Values estimated by a neural network for real and hypothetical materials

[ML-r2SCAN] YSc2Zr (C2/m): estimated band gap = 0.00 eV
[ML-r2SCAN] HfIrAl2 (Cmcm): bulk modulus = 159 GPa